InS(010) on AlN(10-10), fit 4 by ML-r2SCAN+rVV10 => shortest film–substrate distance 2.13 angstrom
Ca2SiS4 (#65) by ML-DFT-r2SCAN => estimated direct band gap deformation potential ∂E_g,dir/∂ln V 1.06 eV
Sr2S3 (#12) by ML-r2SCAN+rVV10 shifted to the HSE06 gap => zero-frequency electronic birefringence Δn(0) 0.250
Bi2CoO3(SeO4) (#57) by ML-r2SCAN+U+rVV10 and HSE06 => frequency of the most intense IR-active phonon 735 1/cm